Approximate values from a learned model for materials that may not exist.

formula; symmetry; functional; energy of formation [eV/atom]
Cu9Ir6Pd10Pt15; No. 25; ML-r2SCAN; -0.06
La2Yb2Te5; C2/m; ML-r²SCAN+rVV10; -1.79